According to ML-r2SCAN+U, manganese tungsten oxide (Mn₃WO₈) (Immm) has a predicted E_gap of 0.17 eV.